bilayer VOF3; ML-r2SCAN+rVV10 (remark: this method failed a lab check); work of adhesion (Wad): 0.230 J/m^2
tetragonal Cu6NbVSe8 [P-42m, #111]; ML-r²SCAN; isotope-pure κph at T = 300 K, averaged over directions (BTE, r2SCAN): 5.5 W/(m·K)
Sc3CoC4 on Ge(110); ML-r2SCAN with HSE06 band edges (remark: this method failed a lab check); ΦBn: 0.50 eV
Fm-3m ScSe(100) on Imma NiFe2O4(100) [spinel (110)]; ML-r2SCAN+rVV10 with HSE06 band edges (remark: this method failed a lab check); ΦBn: 1.03 eV
amorphous Nb0.8Ta0.2O2.5/WSe2 monolayer insulator-semiconductor interface; ML-r2SCAN with hybrid band edges (remark: a learned potential made the glass; this method failed a lab check); conduction band offset (insulator minus the semiconductor): -0.43 eV
amorphous Se0.36S0.34Sb0.2Ga0.06Ge0.04; ML-HSE06 (remark: a learned potential made the glass); estimated band gap Eg excluding band-tail states: 1.93 eV
tetragonal MgCoO2 [I4122, #98]; ML-r²SCAN; average electron effective mass: 6.3 mₑ
monoclinic CsCuCrTe2Se [P21/m, #11]; ML-HSE06; estimated E_gap: 0.00 eV
CuMg2InS4 [I-42m], N on S's site; ML-r2SCAN with HSE06 band edges (remark: further charges may be stable); (0/−1) charge transition level above the VBM: 1.09 eV
monoclinic Mg2Ba3Hf5O15 [Cc, #9]; ML-r2SCAN+U; high-frequency dielectric constant ε∞: 4.08
LiMgFeO3 [Imm2]; ML-r²SCAN; high-frequency dielectric constant ε∞: 4.61
orthorhombic NaInSn2(100) slab [P212121, #19], from the bulk band edges; ML-r²SCAN; valence band maximum below the vacuum level: 3.73 eV
interface between Tl(0001) and ZnTiO3(0001) (ilmenite type); ML-r2SCAN+rVV10 (remark: this method failed a lab check); separation work: 0.73 J/m^2
orthorhombic ordered Sc0.5In0.5N [Pmc21, #26]; ML-r²SCAN; formation energy from the elements: -1.03 eV per atom
trigonal Mo3TeBr7 [P3m1, #156]; ML-r2SCAN+U+rVV10; average electron effective mass: 1.40 mₑ
SrZrO3/Sr0.5Pb0.5Hf0.75Sn0.25O3, coherently strained to (001)-oriented PrScO3; an ML model of a dielectric-dependent hybrid+SOC (remark: this method failed a lab check); hole barrier from the first layer into the second layer: -1.17 eV
Cs6PbI8 [R-3], I migration by the vacancy mechanism, charge: -1, path: the easiest; ML-r2SCAN+rVV10 on a learned potential's paths; migration energy: 0.62 eV
crystalline InZrN2 on amorphous HfO2; ML-r²SCAN (remark: a learned potential made the glass); unrelaxed W_sep: 1.81 J/m^2
amorphous Hf0.62Ga0.38O1.81; ML-r2SCAN+rVV10 (remark: a learned potential made the glass); E-modulus: 136 GPa
amorphous Hf0.2Si0.8O2/InSb insulator-semiconductor interface; ML-r2SCAN with hybrid band edges (remark: a learned potential made the glass; this method failed a lab check); conduction band offset (insulator minus the semiconductor): 4.68 eV
Ir2MgHfO6 [P21/c]; ML-HSE06 (remark: without LO-TO splitting); highest Γ-point phonon frequency: 738 cm-1
interface between Au(111) and CeO2(111) (fluorite type); ML-r2SCAN+rVV10 with HSE06 band edges; ΦBn: 0.99 eV
tetragonal Ge2CO(101) slab [I41/amd, #141]; ML-r²SCAN; work function: 4.74 eV
triclinic GaSe2(2-21) slab [P-1, #2], from the bulk band edges; ML-r2SCAN+rVV10; valence band maximum below the vacuum level: 5.48 eV